formula  theory  remark  rigid work of separation [J/m²]
Bi3Mn on HfO2, with 2 interfacial O atoms per nm²  ML-r²SCAN  a learned potential made the glass  1.25